- hafnium diboride (0001)/Ag₅SbS₄(110): ML-r2SCAN+rVV10 (remark: this method failed a lab check) work of interfacial separation 3.43 J/m2
- lithium selenide (111)/tantalum(V) nitride (110): ML-r2SCAN+rVV10 (remark: this method failed a lab check) work of interfacial separation 0.74 J/m2
- titanium trialuminide (112)/scandium trialuminide (100): ML-r2SCAN+rVV10 (remark: this method failed a lab check) work of interfacial separation 2.86 J/m2
- bismuth iridate (111)/KTbS₂(101̄4): ML-r2SCAN+rVV10 (remark: this method failed a lab check) work of interfacial separation 1.24 J/m2
- titanium disilicide (021) [Cmcm]/Y₃Ge₄(001): ML-r2SCAN+rVV10 (remark: this method failed a lab check) work of interfacial separation 2.07 J/m2
- indium fluoride (0001)/rhombohedral germanium telluride (112̄0): ML-r2SCAN+rVV10 (remark: this method failed a lab check) work of interfacial separation 0.55 J/m2
- LaGa₂(101̄1)/Ba₅Sb₄(100): ML-r2SCAN+rVV10 (remark: this method failed a lab check) work of interfacial separation 1.22 J/m2
- P63/mmc RhTe(10-10) on P-4m2 Ga2AsP(100) [zincblende (110)]: ML-r2SCAN+rVV10 (remark: this method failed a lab check) work of interfacial separation 0.88 J/m2
- silver indium sulfide (101)/potassium tantalate (100): ML-r2SCAN+rVV10 (remark: this method failed a lab check) work of interfacial separation 0.64 J/m2
- yttrium antimonide (100)/cubic hafnium oxide (111): ML-r2SCAN+rVV10 (remark: this method failed a lab check) work of interfacial separation 0.79 J/m2
- Fd-3m La2Zr2O7(110) on Pnma SrTa2O6(100): ML-r2SCAN+rVV10 (remark: this method failed a lab check) work of interfacial separation 1.05 J/m2
- MgAg(110)/Ti₂AlC(0001): ML-r2SCAN+rVV10 (remark: this method failed a lab check) work of interfacial separation 3.07 J/m2